crystal, symmetry, case, theory, remark, result
amorphous Ag54Se46, -, -, ML-r2SCAN+rVV10, a learned potential made the glass, E_form -0.06 eV atom⁻¹
"glassy Fe–Mo–W–Al (35 at.% Fe, 31 at.% Mo, 19 at.% W and 15 at.% Al)", -, -, ML-r2SCAN, a learned potential made the glass, ρ 10.30 g/cm3
ZnGa2P2S, Pmc21, at 300 K, ML-r2SCAN+rVV10, -, isotopically pure lattice thermal conductivity 31.5 W/m-K
GaN (gallium nitride), P63mc, substitutional Mg impurity at the Ga site (MgGa), "an ML model of the study of a defect (r2SCAN, against HSE06's band edges, with one trapped carrier's self-interaction removed)", further charges may be stable, defect formation energy at mid-gap under the most favorable growth conditions 0.82 eV